Rough figures, taken from calculations and perturbed at random

## wurtzite AlN (P63mc), N atom at an interstitial site
approximate HSE06 results
ε(+2/+1) referenced to the valence band edge: -0.09 eV

## diamond cubic Si (Fd-3m), Al_Si-V_Si complex
approximate HSE06 results
0/-1 thermodynamic level (from VBM): 1.01 eV

## monoclinic HfO2, nearest-neighbor pair of a vacant oxygen site and a missing hafnium atom
approximate HSE06 results
remark: the host may rearrange around v_Hf–v_O(+1); the host may rearrange around v_Hf–v_O(0)
position of the +1/0 level above the VBM: 1.4 eV